Output of a DFT surrogate (not calculations).

LaY3Sc2Rh4 intermetallic (R3m); ML-r2SCAN meta-GGA; ħω_p (max) 3.0 eV
LaSi2Pd2B (P4/mmm); ML-r2SCAN meta-GGA; interband contribution to ε2 at 2 eV 14
Ca6Sb2AsN (P21/c), point defect Sb_{N}; ML-r2SCAN+rVV10 with HSE06 band edges (remark: further charges may be stable); (+/0) defect level below the bottom of the conduction band 1.3 eV
rubidium lithium tungsten chloride (RbLiWCl6) (C2); ML-r2SCAN+U+rVV10 shifted to the HSE06 gap; Δn(589 nm) 0.10
Sr2Pd2Ga intermetallic (C2/c); ML-r2SCAN meta-GGA; ρ0λ product 46 ×10⁻¹⁶ Ω m²
tantalum cobalt nickel selenide (Ta6CoNiSe12) (P-6m2); ML-r2SCAN meta-GGA; real part of the dielectric constant at a wavelength of 633 nm 9
Al2Ru3Ga (P4/mbm); ML-r2SCAN meta-GGA; electronic density of states at the Fermi level N(EF) 0.8 per eV per atom
Zr4AgN3 (P63/mmc); ML-r2SCAN meta-GGA; lowest bulk plasmon energy 13 eV
Ag3Fe2Ru intermetallic (P4/mmm); ML-r2SCAN meta-GGA; lowest bulk plasmon energy 10 eV
Ti3V5Sn2Ge2Pt12 (P4/mmm); ML-r2SCAN meta-GGA; CIE 1976 lightness 80
Pm-3n Mo3Ga(110) on P42/mnm GeO2(100); ML-r2SCAN+rVV10; smallest cross-interface atomic separation 1.9 Å
C21H14Mo2O2 (P-1); ML-r2SCAN+rVV10; density 1.9 g/cm3